Surrogate-model predictions for known or invented materials:

[ML-DFT (r2SCAN)] non-crystalline La–Ta–O (22.8 at.% La, 12.3 at.% Ta and 64.9 at.% O) (remark: a learned potential made the glass): static dielectric constant = 23
[ML-DFT (r2SCAN)] Mg2Cu/SiGe(110) Schottky contact: specific interface energy γi = 0.6 J m-2
[ML-DFT (r2SCAN)] Li3BN2 (space group P21/c), at 300 K: isotopically pure κph = 3 W m⁻¹ K⁻¹
[ML-DFT (r2SCAN)] Rh3O5(OH) (space group Pmn21, No. 31), (110) surface plane: γ_surf = 1.5 J m-2
[ML-r2SCAN+U] HgSc2SnO6 (space group R3, No. 146), at T = 300 K: isotopically pure κph = 5 W m⁻¹ K⁻¹
[ML-r2SCAN+rVV10 with HSE06 band edges] Fm-3m YSb(100) on P63/mmc AgAlO2(10-10) (remark: this method failed a lab check): n-type Schottky barrier height = 0.5 eV
[an ML model of a dielectric-dependent hybrid + spin-orbit coupling] BiScO3/SrZrxSn1−xO3 (x = 0.5) interface, strained to SrZr0.5Ti0.5O3 (001) (remark: this method failed a lab check): conduction-band edge of SrZr0.5Sn0.5O3 above that of BiScO3 = 1.9 eV
[ML-r2SCAN+rVV10] monolayer SnO on Ga(010): work per unit area to rigidly separate the interface = 1.0 J m-2
[ML-r2SCAN+rVV10 with HSE06 band edges] Pm-3m YPt3(110) on Fm-3m CaO(100) (remark: this method failed a lab check): n-type Schottky barrier height = 2.4 eV
[ML-hybrid DFT (HSE06)] Sr7Mn8Ga7MoF55 (space group C2/c): electronic part of the relative permittivity (εel) = 2.2
[ML-DFT (r2SCAN)] Rb2PdTe3O12 (space group R-3m, No. 166): effective mass of electrons = 1.3 m_e
[ML-r2SCAN+rVV10] Ge4Se3O (space group P-1, No. 2), at T = 300 K: isotopically pure κph = 4 W m⁻¹ K⁻¹
[ML-r2SCAN+rVV10] (10-11)-oriented BeBPO5 surface (space group P3221, No. 154): ionization energy = 8.1 eV
[ML-r2SCAN+rVV10 with HSE06 band edges] cubic Au(111) on an orthorhombic Ta3N5(110) substrate (remark: this method failed a lab check): n-type Schottky barrier height = 0.6 eV
[ML-hybrid DFT (HSE06)] Cu2WO4 (space group Pbcn, No. 60), vanadium atom occupying a W lattice site (remark: further charges may be stable): E(-1/0) - E_VBM = 0.6 eV
[ML-DFT (r2SCAN)] Sn (space group Fd-3m), dilute Be solute: dissolution energy from the elemental solute = 1.4 eV
[ML-DFT (r2SCAN)] V3Tc on amorphous ZrO2 (remark: a learned potential made the glass): unrelaxed Wad = 3.5 J m-2
[ML-HSE06 + spin-orbit coupling] In0.5625Al0.4375As0.6875P0.3125/InxGa1−xAs (x = 0.0625) interface, strained to InP (001) (remark: this method failed a lab check): valence-band edge of In0.5625Al0.4375As0.6875P0.3125 above that of In0.0625Ga0.9375As = -0.5 eV
[ML-DFT (r2SCAN)] W (tungsten), Fe at infinite dilution: dissolution energy from the elemental solute = 1.0 eV
[ML-r2SCAN with HSE06 band edges] W3MoSe4S4 (space group P3m1), interstitial Se (remark: further charges may be stable): E(0/+1) - E_VBM = 0.1 eV
[ML-DFT (r2SCAN)] Ra7CaSiGe7S8O48 (space group P-1, No. 2): directionally averaged lattice thermal conductivity κl at room temperature for a monoisotopic composition (Peierls–Boltzmann equation, r2SCAN) = 1.4 W m⁻¹ K⁻¹
[an ML model of the study of a defect (r2SCAN, against HSE06's band edges, with one trapped carrier's self-interaction removed)] Pb2ZrN4 (space group I4/mmm, No. 139), Hf atom occupying a Zr lattice site (remark: further charges may be stable): defect formation energy (DFE) with EF at the center of the band gap, under defect-favoring growth conditions = 0.0 eV
[ML-r2SCAN with HSE06 band edges] TiIr3 on Si(111), with segregated H (remark: this method failed a lab check): n-type Schottky barrier height = 0.6 eV
[ML-DFT (r2SCAN)] Zr3PtC (space group Cmcm, No. 63), pair of C_Pt and Pt_C antisite defects, charge: 0: formation energy of a pair of neighbouring anti-site defects = 2.4 eV
[ML-r2SCAN+U+rVV10] NH4CoPO4·H2O (space group Pnma, No. 62): hole eff. mass = 9 m_e
[ML-r2SCAN+U] Na2CuO2 (space group Immm, No. 71): modulus of elasticity in shear = 32 GPa
[ML-DFT (r2SCAN)] Cu(I) alloy at 900 K: grain boundary segregation free energy = -1.3 eV
[ML-DFT (r2SCAN)] La4AgIr2Pd (space group P6/mmm, No. 191): estimated electronic band gap = 0.0 eV
[ML-r2SCAN with HSE06 band edges] Ca2Nb2O7 (space group C2/m), interstitial O, in the growth that favours it most (remark: further charges may be stable): formation energy with the Fermi level at midgap = 1.6 eV
[ML-r2SCAN+rVV10] (213)-oriented Na2SnBi5 surface (space group I4/mmm, No. 139): γ_surf = 0.4 J m-2
[ML-hybrid DFT (HSE06)] CeH2Cl (space group P-3m1, No. 164): estimated electronic band gap = 3.3 eV
[ML-DFT (r2SCAN)] a-FeTiB (atomic ratio Fe:Ti:B = 51:15:34) (remark: a learned potential made the glass): mass density (ρ) = 6.4 g/cm3